Estimates, from a fitted model

For each compound: ML-estimated enthalpy of formation [eV atom⁻¹]; ML-estimated melting temperature [kelvins]; ML-estimated average volume per atom [Å³]
Ti2Al: -0.31, 1787, 16.7
RbSi3: -0.08, 1026, 26
cubic Zr8C7 (P4332, no. 212): -1.0, 3419, 13.6
Cd3AgI7: -0.62, 679, 37
K2Er2Ag9P3S16: -0.73, 1132, 22
AlSiCuO4F: -2.8, 1609, 10.4
Na3WS3N: -0.9, 958, 22
ZrSb4: -0.40, 1166, 26
Ba0.72Sr0.28LiF3: -3.8, 1159, 12.8
ScNb: -0.04, 1869, 21
Rb6SI4: -1.5, 916, 45
Tl6OI4: -0.63, 665, 35
MoH4: 0.14, 637, 6.4
AlCr4AgS8: -0.9, 1582, 18.1
AsSeBr: -0.30, 516, 27
MoPb2Se5: -0.43, 1047, 27
Be2LiO2: -2.6, 1871, 7.8
Cmc21 Si2P3: -0.27, 1324, 18.4
K6ZnO4: -1.5, 1041, 19.4
CeH2SO5: -2.1, 1050, 11.4
S2Ag4O3: -0.60, 863, 16.5
La2C2.8431Pt0.0879: -0.37, 1886, 17.7
Al0.05In2.95V2: -0.02, 1262, 18.7
Na2HfC2F14: -2.8, 491, 14.6
MnH2WO5: -1.8, 916, 11.3
HLaSe2: -1.5, 1110, 24
TaSbCl8: -1.2, 468, 28
Mo0.3Pt2.7: -0.10, 1813, 15.0
CaO6: -0.8, 586, 14.1
rhombohedral Co2.8Mo10.2 (R-3m, no. 166): 0.01, 1948, 14.6
C2/m Al4In2O9: -2.9, 2237, 10.6
Zr6Si5: -1.0, 2516, 17.9